# Surrogate-model predictions for materials that may not exist

ML-HSE06 hybrid DFT run on strontium manganese tantalum oxide SrMnTa₄O₁₂ (space group Cmmm) finished: cell volume per atom = 12.3 Å3/atom
ML-r2SCAN+rVV10 run on Ag₂SnTe₂O (space group Cmc2₁) finished: cell volume per atom = 26.1 Å3/atom
ML-r2SCAN meta-GGA run on Co8NiRh3 (space group P4/mmm) finished: cell volume per atom = 11.8 Å3/atom
ML-r2SCAN meta-GGA run on ZnCu₉Bi₄ intermetallic (space group I4/mcm) finished: cell volume per atom = 17.2 Å3/atom
ML-r2SCAN meta-GGA run on silver gold silicide Ag₅Au₃Si₂ (space group P4/n) finished: cell volume per atom = 17.6 Å3/atom
ML-HSE06 hybrid DFT run on calcium hafnium oxide CaHf₅O₁₁ (space group Cmcm) finished: cell volume per atom = 12.5 Å3/atom
ML-r2SCAN meta-GGA run on H2NiF8 (space group P21/c) finished: cell volume per atom = 11.3 Å3/atom
ML-r2SCAN meta-GGA run on niobium calcium indium oxide NbCaIn₂O₆ (space group R3) finished: cell volume per atom = 13.3 Å3/atom